Predictions of a model fitted to DFT for real and hypothetical materials (not first-principles results)

Calculations on the (10-2) face of In3SbS6 (space group P21/m, No. 11) (from the bulk band edges) with ML-r2SCAN+rVV10 yield an IP of 6.24 eV.
With ML-r2SCAN, we obtain for a dilute Ge solute in Al (aluminium) (space group I-43m, No. 217) a solution energy E_sol (elemental solute reference) of 0.61 eV.